monoclinic TaCuCa4O6 in C2, #5 was studied in ML-HSE, where its estimated band-gap energy equals 2.70 eV.
Within ML-r²SCAN, the Zn–Ti antisite pair in tetragonal Au4CoZnTi2 in P4mm, #99 (charge: 0) is found to have a site-exchange energy for two neighboring atoms of 0.46 eV.
Cl_O in monoclinic LaNbO4 (lanthanum niobate) in C2/c, #15 was studied in ML-HSE (remark: further charges may be stable), where its (0/+1) level relative to the valence band maximum equals 3.91 eV.
cubic Zn4HfY in Im-3m, #229 was studied in ML-r²SCAN, where its incompressibility equals 95 GPa.
monolayer α-In2Se3 (tetrahedral In down) on Pb(100) was studied in ML-r²SCAN+rVV10, where its unrelaxed separation energy per unit area equals 0.28 J m-2.
Zr3Ag on amorphous Al2O3 was studied in ML-r²SCAN (remark: a learned potential made the glass; this method failed a lab check), where its effective work function of the metal on the dielectric equals 3.72 eV.
Within ML-r²SCAN with HSE06 band edges, SiGe (110) contacted by Sc5Si3 (remark: this method failed a lab check) is found to have a φBn of 0.48 eV.
Within ML-r²SCAN+rVV10, Pb (100) on Sc2O2S (0001) (remark: this method failed a lab check) is found to have a W_sep of 0.39 J m-2.